Predictions of a model fitted to DFT:

Within ML-DFT (r2SCAN), trigonal Ag2Ga2SeS3 [P3m1] is found to have a total (electronic + ionic) dielectric constant of 10.6. amorphous Ti0.8La0.2O1.9 on InP was studied in ML-r2SCAN with hybrid band edges (remark: a learned potential made the glass; this method failed a lab check), where its conduction band discontinuity ΔEc (positive if higher in Ti0.8La0.2O1.9) equals 1.48 eV. Within ML-DFT (r2SCAN), tetragonal Y2PtNi2Ge [P4/mmm] is found to have a predicted Eg of 0.00 eV. rhombohedral LaI3O9 [R-3] was studied in ML-hybrid DFT (HSE06), where its predicted Eg equals 5.15 eV. Within ML-r2SCAN+rVV10, the triclinic HPO3 (10-1) surface [P-1] is found to have a γ_surf of 0.26 J/m2. amorphous Al42Si25Sr24Y9 oxide was studied in ML-DFT (r2SCAN) (remark: a learned potential made the glass), where its energy of formation (E_form) equals -3.22 eV/atom. Within ML-DFT (r2SCAN), monoclinic Pd2RhSr8 [C2/m] is found to have a predicted Eg of 0.00 eV. RbInTeS [Ima2] was studied in ML-r2SCAN+rVV10, where its enthalpy of formation equals -0.99 eV/atom. P21/m ZrTe3(001) on Pbcn BiVO4(010) was studied in ML-r2SCAN+rVV10 (remark: this method failed a lab check), where its work of separation equals 0.32 J/m2. Within ML-DFT (r2SCAN), trigonal Mg6TeSe3S2 [P3m1] (remark: without LO-TO splitting) is found to have a highest Γ-point phonon frequency of 360 cm⁻¹. Within ML-r2SCAN+rVV10 with HSE06 band edges, monolayer PbI2 on Rh(100) (remark: this method failed a lab check) is found to have an electron injection barrier of 1.19 eV. amorphous 78.3ZrO2-8.7La2O3-13HfO2 (mol%) was studied in ML-DFT (r2SCAN) (remark: a learned potential made the glass), where its DC dielectric constant equals 23.8. amorphous Al44Sb41Y15 oxide was studied in an ML model of a learned potential, where its mass density ρm equals 4.18 g cm⁻³. Within ML-DFT (r2SCAN), trigonal Ag2GeF6 [P321] is found to have an effective mass of electrons of 0.52 mₑ. Within ML-r2SCAN with HSE06 band edges, the interface between Er3Si5 and H-terminated diamond(001) (remark: this method failed a lab check; 4f levels left out) is found to have an electron injection barrier of 4.31 eV. Within ML-r2SCAN+rVV10, rhombohedral V2Cu6SeO7 [R3m] is found to have an incompressibility of 82 GPa. Within ML-DFT (r2SCAN), amorphous Ge41P11In48 (remark: a learned potential made the glass) is found to have a DC dielectric constant of 26.2. orthorhombic Mo2NiNa2O8 [Cmce] was studied in ML-r2SCAN+U, where its predicted Eg equals 3.77 eV. P63/mmc Hf(0001) on Fm-3m SnF3(100) was studied in ML-r2SCAN+rVV10 with HSE06 band edges (remark: this method failed a lab check), where its electron injection barrier equals 0.90 eV. tetragonal Sn5Ge4 [P422] was studied in ML-DFT (r2SCAN), where its direction-averaged coefficient of linear thermal expansion (CLTE) at 300 K equals 7.9 ppm/K. Within ML-r2SCAN+rVV10, F-43m ZnSe(110) on Pnma GeS(100), fit 3 (remark: this method failed a lab check) is found to have a work of separation of 0.27 J/m2. SrFeAsO [P-1] was studied in ML-DFT (r2SCAN), where its predicted Eg equals 0.36 eV. Within ML-DFT (r2SCAN), ZrTi7Te2Se14 [Ia-3d] is found to have an intrinsic resistivity at 300 K of 117 μΩ-cm. Within ML-r2SCAN+rVV10 with HSE06 band edges, the YSF(10-10)/Fe2O3(10-11) interface is found to have a valence band discontinuity ΔEv (positive if higher in YSF) of 0.78 eV. Within ML-hybrid DFT (HSE06), a C(As) center in tetragonal Sn2CdBeAs4 [I-4] (remark: further charges may be stable) is found to have an acceptor ionization energy (0/−) of 0.01 eV. Within ML-r2SCAN+rVV10 with HSE06 band edges, the Pb(111)/KCl(001) (rock salt structure) interface is found to have an electron injection barrier of 2.89 eV. Within an ML model of a dielectric-dependent hybrid with spin–orbit coupling, the KTaO3/K0.5Ag0.5Ta0.5Sb0.5O3 heterojunction, strained to CaSnO3 (001) (remark: this method failed a lab check) is found to have a conduction band discontinuity ΔEc (positive if higher in K0.5Ag0.5Ta0.5Sb0.5O3) of 0.95 eV. Within ML-hybrid DFT (HSE06), Mg3Mn5Cd2O10 [Fmm2] is found to have a predicted Eg of 1.86 eV. the Mo(110)/PbO(001) (litharge structure) interface was studied in ML-r2SCAN+rVV10 with HSE06 band edges, where its electron injection barrier equals 0.60 eV. Ag(001) on WC-ended W2C(110) (ζ-Fe2N structure) was studied in ML-r2SCAN+rVV10 (remark: this method failed a lab check), where its work of separation equals 2.44 J/m2. trigonal LiAs4Te7 [P-3m1] was studied in ML-optB86b-vdW, where its enthalpy of formation equals -0.11 eV/atom. Within ML-r2SCAN+rVV10 with HSE06 band edges, the KF(100)/tetragonal ZrO2(101) interface is found to have a valence band discontinuity ΔEv (positive if higher in KF) of -1.32 eV.